1. aluminum hafnium oxide glass (Al0.82Hf0.18O1.59): ML-r²SCAN+rVV10 (remark: a learned potential made the glass) formation energy -3.33 eV/atom